Calculated results with some random noise added

The N-on-S substitution in the first coordination shell of an empty S lattice site in bulk 2H-WS2 was studied in approximate HSE06, where its binding energy (positive if they attract) (N_S(0) + v_S(0) + h⁺ → N_S–v_S(+1)) equals 0.84 eV.

C on N's site next to Si on B's site in cubic BN was studied in approximate HSE06, where its binding energy when E_F lies at the conduction band's bottom equals 0.95 eV.

The first-neighbour pair formed by O at an interstitial site and Ti on the Hf sublattice in monoclinic HfO2 (space group P21/c) was studied in approximate HSE06, where its binding energy for E_F pinned at mid-gap equals 0.11 eV.

Within approximate HSE06, the As_Ga-In_Ga pair in zinc-blende GaAs (space group F-43m) is found to have a binding energy, neutral complex from neutral partners of -0.21 eV.

Within approximate r2SCAN, Mg substituting Ta and migrating via a Ta vacancy in TaN (space group P-6m2) (WC-type) is found to have a kinetic barrier to long-range diffusion (within the (0 0 1) plane) of 2.85 eV.

Within approximate HSE06, the H_i defect as a nearest neighbour of a single Zn atom replacing Al in sapphire (Al2O3) is found to have a binding energy of the neutral pair of 5.71 eV.

Within approximate HSE06, an O vacancy next to a missing Si atom in zircon (ZrSiO4) (remark: v_O–v_Si can rearrange into a lower defect; v_Si(0) can rearrange into a lower defect; the host may rearrange around v_Si(0); v_Si can rearrange into a lower defect) is found to have a binding energy of the neutral pair of 6.03 eV.

Within approximate HSE06, C at a site normally held by N paired with Ti at a site normally held by Al at nearest-neighbour distance in wurtzite AlN (space group P63mc) is found to have a binding energy for E_F pinned at mid-gap of 1.06 eV.

Within approximate HSE06, Y on Ge's site next to Y on Ge's site in hexagonal GeO2 (remark: Y_Ge–Y_Ge(-2) has rearranged away from the named sites) is found to have a thermodynamic charge transition level (0/-2) from the valence band of 3.25 eV.

A vacancy of La next to interstitial H in hexagonal La2O3 was studied in approximate HSE06, where its binding energy associated with v_La(-3) + H_i(-1) → v_La–H_i(-4) equals -0.2 eV.

Within approximate HSE06, a F interstitial beside Al in place of one Ga atom in crystalline InGaZnO4, with Ga and Zn ordered in rows (remark: Al_Ga–F_i can rearrange into a lower defect) is found to have a depth of the 0/-1 level below the CBM of 1.83 eV.

Within approximate HSE06, C occupying one Ga site immediately neighbouring the V_N defect in wurtzite GaN (remark: C_Ga–v_N can rearrange into a lower defect) is found to have a binding energy (positive if they attract) (Fermi level at mid-gap) of 0.88 eV.